# Learned estimates of DFT results for materials that may not exist (not simulated directly)

Calculations on CrO5As [P2_1/c, #14] with ML-r2SCAN+U yield an effective mass of electrons of 6 m₀.
With ML-DFT (r2SCAN), we obtain for MnB31N32 [P-43m, #215] an effective mass of electrons of 3 m₀.
With ML-r2SCAN+rVV10, we obtain for C9H16La9SbO [P-1, #2] an effective mass of electrons of 2.4 m₀.
Calculations on KNi3PdAs3O12 [C2/c, #15] with ML-DFT (r2SCAN) yield an effective mass of electrons of 8 m₀.
Calculations on RbKCs3Br5 [Immm, #71] with ML-r2SCAN+rVV10 yield an effective mass of electrons of 0.4 m₀.
With ML-DFT (r2SCAN), we obtain for CeLiF6 [R-3, #148] an effective mass of electrons of 46 m₀.
Calculations on Sn2Ga6SbAs3O18 [P321, #150] with ML-r2SCAN, without spin-orbit coupling, over all directions yield an effective mass of electrons of 1.2 m₀.
With ML-r2SCAN+rVV10, we obtain for Pb2CdMgRb4 [C2/m, #12] an effective mass of electrons of 0.3 m₀.